Surrogate-model predictions (not first-principles results).

## (11-20) Ni2InSbO6 surface (space group R3, no. 146), from the bulk band edges
ML-r2SCAN+U results
ionization potential: 7.50 eV

## (110) Cu2GeMoO6 surface (space group Ima2, no. 46), from the bulk band edges
ML-r²SCAN results
ionization potential: 5.79 eV

## (101) Mg2GeTe4 surface (space group Pnma, no. 62), from the bulk band edges
ML-r2SCAN+rVV10 results
ionization potential: 5.58 eV

## (001) AgAlSe2 surface (space group P-4m2, no. 115), from the bulk band edges
ML-r²SCAN results
ionization potential: 4.98 eV

## SbO(BF4) (space group P21), (100) surface, from the bulk band edges
ML-r²SCAN results
ionization potential: 8.26 eV

## (001) Pr2ZrS5 surface (space group Pnma, no. 62), from the bulk band edges
ML-HSE results
remark: 4f levels left out
ionization potential: 6.39 eV

## (001) SrSO4 surface (space group Cmcm, no. 63), from the bulk band edges
ML-HSE results
ionization potential: 8.13 eV

## (111) Ba2Nb6O15(TeO3)2 surface (space group C2/m, no. 12), from the bulk band edges
ML-r²SCAN results
ionization potential: 7.32 eV